Estimated by a model fitted to DFT

Pd (111)/LuMg (110) junction
functional: ML-estimated r2SCAN+rVV10
work of separation W_sep: 4.61 J m-2

P4/mmm MnGa(001) on Im-3m Mo(111)
functional: ML-estimated r2SCAN+rVV10
work of separation W_sep: 4.37 J m-2

LaZn5 (10-10)/LaSeF (10-12) junction
functional: ML-estimated r2SCAN+rVV10
remark: this method failed a lab check: work of separation
work of separation W_sep: 1.68 J m-2

LaAsTe (001)/CaS (100) junction
functional: ML-estimated r2SCAN+rVV10
work of separation W_sep: 0.83 J m-2

Pm-3m HfRu(110) on R-3c InF3(01-12)
functional: ML-estimated r2SCAN+rVV10
remark: this method failed a lab check: work of separation
work of separation W_sep: 2.11 J m-2

PdSi (011)/V3S (110) junction
functional: ML-estimated r2SCAN+rVV10
work of separation W_sep: 2.74 J m-2

Xe (100)/cubic CdS (110) junction
functional: ML-estimated r2SCAN+rVV10
work of separation W_sep: 0.15 J m-2

ZrSi (111)/Rh (100) junction
functional: ML-estimated r2SCAN+rVV10
work of separation W_sep: 5.08 J m-2

Y2C (0001)/TaSb2 (20-1) junction
functional: ML-estimated r2SCAN+rVV10
work of separation W_sep: 2.64 J m-2

Er (0001)/GaP (110) junction
functional: ML-estimated r2SCAN+rVV10
remark: this method failed a lab check: work of separation
work of separation W_sep: 2.65 J m-2

PtCoO2 (0001)/cubic CuI (110) junction
functional: ML-estimated r2SCAN+rVV10
remark: this method failed a lab check: work of separation
work of separation W_sep: 2.24 J m-2

MnPd (110)/La2BiO2 (101) junction
functional: ML-estimated r2SCAN+rVV10
work of separation W_sep: 1.74 J m-2

Os (0001) deposited on fluorite-type SrF2 (111)
functional: ML-estimated r2SCAN+rVV10
remark: this method failed a lab check: a work of adhesion's change between two substrates
work of separation W_sep: 0.56 J m-2

LiC (101)/CuGaS2 (101) junction
functional: ML-estimated r2SCAN+rVV10
work of separation W_sep: 0.52 J m-2

NiAl (110) deposited on TaN-ended ε-Fe2N-type Ta2N (−12−11)
functional: ML-estimated r2SCAN+rVV10
remark: this method has passed no lab check, and failed one on pairs that react
work of separation W_sep: 3.43 J m-2

Pd3Sn (111)/Nb2GaC (0001) junction
functional: ML-estimated r2SCAN+rVV10
work of separation W_sep: 4.14 J m-2

Im-3m Ta(110) on Fm-3m Rh2P(111)
functional: ML-estimated r2SCAN+rVV10
work of separation W_sep: 4.1 J m-2

Zr3Al3C5 (0001)/CuS2 (110) junction
functional: ML-estimated r2SCAN+rVV10
work of separation W_sep: 2.29 J m-2

KErS2 (0001)/Sr3As4 (010) junction
functional: ML-estimated r2SCAN+rVV10
work of separation W_sep: 0.58 J m-2

Nb4N5 (001)/SmRh (100) junction
functional: ML-estimated r2SCAN+rVV10
work of separation W_sep: 3.4 J m-2

Rh2P (110)/Ba2PbO4 (110) junction
functional: ML-estimated r2SCAN+rVV10
remark: this method failed a lab check: work of separation
work of separation W_sep: 1.52 J m-2

Pm-3m Ca3SnO(110) on P63mc CdS(11-20)
functional: ML-estimated r2SCAN+rVV10
work of separation W_sep: 1.05 J m-2

rock-salt NbN (100)/CaCrO4 (110) junction
functional: ML-estimated r2SCAN+rVV10
remark: this method failed a lab check: work of separation
work of separation W_sep: 1.36 J m-2

Bi2O2Te (112)/Ba2ZnBi2 (011) junction
functional: ML-estimated r2SCAN+rVV10
work of separation W_sep: 0.95 J m-2

Pm-3m ScPt(110) on F-43m AlP(110)
functional: ML-estimated r2SCAN+rVV10
remark: this method failed a lab check: work of separation
work of separation W_sep: 1.75 J m-2

TiIr3 (110)/MgGeP2 (100) junction
functional: ML-estimated r2SCAN+rVV10
remark: this method failed a lab check: work of separation
work of separation W_sep: 3.47 J m-2

IrO2 (110)/Rh (111) junction
functional: ML-estimated r2SCAN+rVV10
work of separation W_sep: 2.6 J m-2

Ni2Ge (100)/CoSi2 (110) junction
functional: ML-estimated r2SCAN+rVV10
work of separation W_sep: 2.99 J m-2

NbC (100)/Na4OI2 (001) junction
functional: ML-estimated r2SCAN+rVV10
remark: this method failed a lab check: work of separation
work of separation W_sep: 0.39 J m-2

monoclinic MoTe2 (001)/ScPtSb (110) junction
functional: ML-estimated r2SCAN+rVV10
remark: this method failed a lab check: work of separation
work of separation W_sep: 0.77 J m-2

CuPd(110) on CoO-ended PtCoO2(01−11) (delafossite structure)
functional: ML-estimated r2SCAN+rVV10
remark: this method has passed no lab check, and failed one on pairs that react
work of separation W_sep: 2.53 J m-2

W2C (010)/YSi (111) junction
functional: ML-estimated r2SCAN+rVV10
work of separation W_sep: 3.52 J m-2